ML-HSE06 gives Ag2HfSiO5 (#63) an electronic permittivity of 3.90.